Estimates for ideal, clean interfaces

Formula & Functional & Remark & Work of separation [J/m²] \\
\hline
rhombohedral RbLaSe2(0001) with a tetragonal MnIr(110) overlayer & ML-r2SCAN+rVV10 & this method failed a lab check: work of separation & 0.38 \\
Pnma Ni2Si(001) on Fd-3m NdMg2(110) & ML-r2SCAN+rVV10 & - & 3.34 \\